Estimated by a model fitted to DFT

Crystal & Symmetry & System & Method & Binding energy (positive if they attract) (Bi_Si(+1) + F_C(+1) → Bi_Si–F_C(+2)) [eV] \\
\hline
4H-CSi & #186 & complex formed by a bismuth atom occupying a silicon lattice site and a fluorine atom occupying a carbon lattice site & ML-DFT-HSE06 & 1.33 \\